Approximate values: calculated results with some random noise added.

When a Na dopant on a Cu site neighboring a Zn dopant on a Cu site in cuprite (Cu2O) is treated with approximate hybrid DFT (HSE06), the transition level below conduction band (+1/0) is 0.90 eV.
We report the approximate hybrid DFT (HSE06) transition level above valence band (0/-2) for a B dopant on a Ga site neighboring a N dopant on an As site in zinc-blende GaAs (#216) (remark: B_Ga–N_As(-2) has rearranged away from the named sites) as 0.7 eV.
For the migration barrier (within the (0 0 1) plane) of Cr migration by the interstitial mechanism in BN (P63/mmc, hexagonal, charge 0) (remark: At the highest saddle the closed shell isn't the lowest electronic state; If the spin changes on the way, to 4 unpaired electrons, the barrier in r2SCAN could be as low as 0.35 eV; If the spin changes on the way, to 4 unpaired electrons, the barrier in HSE06 could be as low as 0.19 eV; If the spin changes on the way, to 2 unpaired electrons, the barrier in r2SCAN in the smaller cell could be as low as 1.31 eV), approximate DFT (r2SCAN) yields about 2.3 eV.
Within approximate r2SCAN+rVV10 with HSE06 band edges, the hole barrier from the lower sheet into the upper for a vertical ZrS3/SnS heterostructure of monolayers (remark: this method failed a lab check: barrier for holes) comes to about 1.21 eV.
For the lowest energy found relative to the nearest pair (charge -1, 3.23 Å apart) of a Na dopant on a Zn site neighboring a S dopant on an O site in zincite (ZnO), approximate DFT (r2SCAN) yields about -0.19 eV.
With exchange and correlation described by approximate r2SCAN+rVV10 with HSE06 band edges, the electron barrier for phosphorene monolayer contacted by As(01-12) (remark: this method failed a lab check: a barrier's change between two contacts, against spectra) is about 0.8 eV.
For substitutional Ga on Ge or Si sites at the Si0.75Ge0.25/Si(110) interface (1.19×10¹⁴/cm²) (remark: the alloy is an ordered stand-in), the energy relative to the main interface site (in place of Si, in the interior of Si0.75Ge0.25) expected from approximate hybrid DFT (HSE06) is about -0.03 eV.
The approximate r2SCAN+rVV10 with HSE06 band edges result for the conduction offset (film less substrate) of Pnma SrY2O4(101) deposited on P2_1/m Zn3Mo2O9(001) is about 0.50 eV.
The approximate r2SCAN+rVV10 with HSE06 band edges conduction offset (film less substrate) for R-3m Sr2NBr(10-14) deposited on Pm-3m ScF3(110) is -0.3 eV.
The predicted binding energy (positive if they attract) (between neutral defects) for a Sr dopant on a Hf site neighboring an Y dopant on a Hf site in polar orthorhombic HfO2 (#29), using approximate hybrid DFT (HSE06), is 0.5 eV.
